Machine-learning estimates, not calculations

When the (Fe_{Ga}–C_{O}) defect complex in β-Ga2O3 (C2/m) is calculated with estimated HSE06 (remark: shallow levels aren't counted), the (+3/+4) level relative to the valence band maximum is 1.66 eV.
When the (Mn_{i}–Cu_{i}) defect complex in monoclinic HfO2 is calculated with ML-predicted HSE06 (remark: shallow levels aren't counted), the (+4/+5) level relative to the valence band maximum is 1.49 eV.